At the ML model of the study of adsorption in HSE06 (starting from r2SCAN's structures) level, the (11-20) surface of rhombohedral AsSScZn (No. 160) shows an adsorption energy of H by HSE06 of 0.5 eV.

At the ML-BEEF-vdW, on RPBE's structures level, the (0 1 -1) surface of triclinic Cu19In16 (No. 1) shows an adsorption energy of H by BEEF-vdW of -0.1 eV.

According to ML-r²SCAN, the (1 1 0) surface of orthorhombic CHf3O2 (No. 71) has an adsorption energy of CO by r2SCAN of -1.9 eV.

At the ML model of the study of adsorption in HSE06+D4 (starting from r2SCAN's structures) level, the (0 1 0) surface of orthorhombic AlAsCdS (No. 29) shows an adsorption energy of S by HSE06+D4 of 0.6 eV.